{"compound": "Fe4Ge", "space_group": "I4/m", "system": "(130) surface", "method": "ML-DFT-r2SCAN", "work function [eV]": 4.26}
{"compound": "trigonal VCrAl", "space_group": "P3m1, no. 156", "system": "(01-12) face", "method": "ML-DFT-r2SCAN", "work function [eV]": 4.34}
{"compound": "hexagonal LaVSn₃", "space_group": "P6₃/mmc, no. 194", "system": "(0001) face", "method": "ML-DFT-r2SCAN", "work function [eV]": 3.59}
{"compound": "tetragonal tantalum tetratelluride (TaTe₄)", "space_group": "P4/mcc, no. 124", "system": "(100) face", "method": "ML-DFT-PBEsol", "work function [eV]": 4.71}
{"compound": "orthorhombic Ba₂Rh₄Si₅", "space_group": "Cmcm, no. 63", "system": "(001) face", "method": "ML-DFT-r2SCAN", "work function [eV]": 2.78}
{"compound": "tetragonal V₃Ir₂Pt", "space_group": "P4/mmm, no. 123", "system": "(001) face", "method": "ML-DFT-r2SCAN", "work function [eV]": 4.70}
{"compound": "Rh7Tc3Al10", "space_group": "P2/m", "system": "(30-2) surface", "method": "ML-DFT-PBEsol", "work function [eV]": 4.84}
{"compound": "orthorhombic Ca₅Ag₆In", "space_group": "Immm, no. 71", "system": "(105) face", "method": "ML-DFT-PBEsol", "work function [eV]": 3.07}
{"compound": "Hf3TiSi4", "space_group": "Fmmm", "system": "(100) surface", "method": "ML-DFT-r2SCAN", "work function [eV]": 4.04}
{"compound": "orthorhombic V₃W₃Si₂", "space_group": "Pmm2, no. 25", "system": "(101) face", "method": "ML-DFT-r2SCAN", "work function [eV]": 4.27}
{"compound": "trigonal ZrWB", "space_group": "P3₁21, no. 152", "system": "(0001) face", "method": "ML-DFT-r2SCAN", "work function [eV]": 4.01}
{"compound": "Pd13Tl2", "space_group": "C2/m", "system": "(51-2) surface", "method": "ML-DFT-r2SCAN", "work function [eV]": 4.94}
{"compound": "Nb4IrPd2", "space_group": "Cmmm", "system": "(130) surface", "method": "ML-DFT-r2SCAN", "work function [eV]": 4.23}
{"compound": "hexagonal Mg₃Pb", "space_group": "P6₃/mmc, no. 194", "system": "(0001) face", "method": "ML-DFT-r2SCAN", "work function [eV]": 3.70}
{"compound": "rhombohedral Ta₂B₂As", "space_group": "R-3m, no. 166", "system": "(01-15) face", "method": "ML-DFT-r2SCAN", "work function [eV]": 4.32}
{"compound": "Ir2YZr3", "space_group": "C2/m", "system": "(10-1) surface", "method": "ML-r2SCAN+rVV10", "work function [eV]": 3.38}